Estimates, from a fitted model

Columns: ML-estimated Debye temperature [K]; ML-estimated bulk modulus [GPa]; ML-estimated volume per atom V₀ [Å³]
Sr6Ru2ON6 313 79 17.82
Ca2ZnTi3 306 57 22.7
Mg2AlAgS4 310 64 21.8
PrBiSTeO 196 55 24.6
ScCsS2 288 49.8 25.8
TbIrTi2 231 112 19.03
Au0.57Pt0.43Te2 185 51 26.1
ZrTaTiVC 328 157 15.39
V2CO 659 241 9.54
LaFeSn3 230 74 23.6
Co(IrSn)6 268 172 18.34
NiGa8Ge2 294 75 17.70
Sr2CuTe0.87W0.13O6 393 129 12.47
LaPdGe3 278 95 20.0
AsPd2Ge2 269 118 16.80
CoNb4O8 492 188 11.48
YTlPt2 194 119 20.0
LuMo3Os 315 218 17.01
LaNbSn 216 73 26.0
LaLuFe6Ge4 363 131 15.52
NaO6Ta2 430 150 12.00
La0.88Y0.12Cu2 200 64 20.3
ZnFe3C 450 177 10.94
Sn0.25Ge0.75F4 253 16.6 14.10
Mg3Re7 313 217 16.13
ScCo2Ge4 398 134 15.28
Sr2ScDyO6 430 131 14.27
LaInIrO5 371 163 13.16
TiSbRh 332 139 18.61
MnAl4B2Mo6C2 456 217 12.37
Ce0.91Hf0.6Sb11.97Fe3.4 296 91 22.5
DyS2Sn 227 62 24.2